Estimates, from a fitted model

ML-estimated electron work function [eV]:
NiPb$_3$ | 3.86
cobalt dihydride | 4.97
Dy$_{0.3}$Nd$_{0.7}$ | 3.11
AsSe$_2$ | 4.95
hexagonal CaCu (P6$_3$/mmc) | 2.87
NiBi$_2$O$_4$ | 5.15
Ag7P | 4.40
NaCaCeYTe$_5$ | 4.21
Ho4N2O3 | 3.44
Mn$_5$Mo$_3$ | 4.40
cubic Al$_{0.3}$Ga$_{0.7}$ (Fm$\bar{3}$m) | 4.19
S$_{0.46}$Te$_{0.54}$ | 4.98
CsLa | 1.95
ZrCoO$_3$ | 4.52
La$_{0.6}$Sr$_{0.4}$MnO$_3$ | 4.68
Cu$_8$NiS$_6$ | 5.23